BaF2 (111) deposited on Ag2F (01-11) by ML-r2SCAN+rVV10 (remark: this method failed a lab check) => work of separation 0.69 J/m²